Estimated by a model fitted to DFT

Compound, Functional, Work of separation [J/m²]
Ta(110) deposited on Pd(111), ML-estimated r2SCAN+rVV10, 5.5